IrPd on top of a-HfO2 was studied in ML-r2SCAN (remark: a learned potential made the glass), where its work of separation W_sep without relaxation equals 1.34 J m-2.
Within ML-r2SCAN, amorphous SiO2/HfO2 with an oxide layer of 75% B and 25% In (remark: a learned potential made the glass; this method failed a lab check; the HfO2 is largely crystalline) is found to have a V_th shift of -0.127 V.